These calculated values have been blurred a little, so none is exact

{"compound": "α-quartz SiO2", "system": "C occupying one Si site adjacent to substitutional Ga on the Si site", "method": "approximate HSE06", "remark": "the host may rearrange around C_Si–Ga_Si(+1)", "distance of the +1/0 level below the conduction band [eV]": 7.15}
{"compound": "h-BN", "system": "B vacancy", "method": "approximate HSE06", "remark": "v_B can rearrange into a lower defect", "E_C − ε(0/-1) [eV]": 3.88}
{"compound": "wurtzite AlN", "system": "complex of a vacant Al site and a missing N atom", "method": "approximate HSE06", "transition level below conduction band (+3/+2) [eV]": 5.44}
{"compound": "HfZrO4", "space_group": "Pc", "system": "Y atom occupying a Zr site beside a La atom occupying a Hf site, an ordered alloy", "method": "approximate HSE06", "CBM-referenced depth of ε(0/-2) [eV]": 4.58}
{"compound": "β-Si3N4", "system": "O interstitial directly beside Hf at a site normally held by Si", "method": "approximate HSE06", "energy of the 0/-2 transition below the conduction band bottom [eV]": 3.57}
{"compound": "zinc-blende InP", "system": "C on P's site next to a vacancy of P", "method": "approximate HSE06", "ε(+2/0) measured down from the conduction band edge [eV]": 1.17}
{"compound": "zinc-blende SiGe", "system": "1NN complex of Sn occupying one Ge site with a vacant Si site, an ordered alloy", "method": "approximate HSE06", "0/-1 level below the conduction band minimum [eV]": 1.13}
{"compound": "m-HfO2", "system": "complex of calcium at a hafnium site and silicon replacing a hafnium atom", "method": "approximate HSE06", "remark": "some electrons of Ca_Hf–Si_Hf(-3) may be the host's own", "ε(-2/-3) measured down from the conduction band edge [eV]": 0.3}
{"compound": "α-Al2O3", "system": "interstitial O next to interstitial O", "method": "approximate HSE06", "remark": "O_i–O_i(-4) may not be converged", "ε(-2/-4) measured down from the conduction band edge [eV]": 3.6}
{"compound": "hexagonal La2O3", "system": "Zr on La's site next to interstitial O", "method": "approximate HSE06", "remark": "the host may rearrange around Zr_La–O_i(-3)", "transition level below conduction band (-1/-3) [eV]": 0.3}
{"compound": "rutile SnO2", "system": "Al_Sn-In_Sn pair", "method": "approximate HSE06", "remark": "Al_Sn–In_Sn(+2) can rearrange into a lower defect; the host may rearrange around Al_Sn–In_Sn(+2); the host may rearrange around Al_Sn–In_Sn(+1)", "energy of the +2/+1 transition below the conduction band bottom [eV]": 2.96}
{"compound": "hafnon, HfSiO4", "system": "B on the Si sublattice and the Ti_Hf substitutional defect on neighbouring sites", "method": "approximate HSE06", "remark": "the host may rearrange around B_Si–Ti_Hf(+1)", "E_C − ε(+1/0) [eV]": 6.64}
{"compound": "wurtzite ZnO", "system": "first-neighbour pair formed by the Mg-on-Zn substitution and the N-on-O substitution", "method": "approximate HSE06", "transition level below conduction band (0/-1) [eV]": 1}
{"compound": "bixbyite In2O3", "system": "C_O-Ga_In pair", "method": "approximate HSE06", "distance of the +4/+3 level below the conduction band [eV]": 0.63}
{"compound": "3C-SiC", "system": "H_i interstitial beside a vacant Si site", "method": "approximate HSE06", "remark": "v_Si–H_i can rearrange into a lower defect", "depth of the 0/-1 level below the CBM [eV]": 0.49}
{"compound": "zircon (ZrSiO4)", "system": "substitutional P on the Si site and the Si monovacancy side by side", "method": "approximate HSE06", "remark": "P_Si–v_Si can rearrange into a lower defect", "energy of the 0/-3 transition below the conduction band bottom [eV]": 3.94}